README: all listed values are machine-learned estimates of what the stated method would give and should not be cited as calculations or measurements. Some random noise has been added.

In this work, the complex binding energy (neutral pair from neutral constituents, positive means attraction) for the Zr_Si–Cr_i center in Si-I at the ML-HSE06 level is 1.1 eV.
Property: stepwise interstitial binding energy; system: diamond-cubic germanium (Fd-3m) containing an extra Mn atom between lattice sites attached to a complex of one vacancy and two Be on adjoining lattice sites (remark: all defects neutral); ML-HSE06 value: 2.41 eV.
For a system consisting of interstitial C next to interstitial Cl in diamond-cubic Ge (Fd-3m), the ML-HSE06 binding energy for neutral defects (energy released on pairing) is about 0.8 eV.
Checked the ML-HSE06 pairing energy (energy cost of separating the pair) for neutral defects for the Bi_Si–Li_i pair in Si (silicon) and got about -0.01 eV.
The total binding energy (fully separated minus clustered, neutral charge states throughout) for a single Mg2AlV defect in α-germanium, according to ML-HSE06, is 2.7 eV.
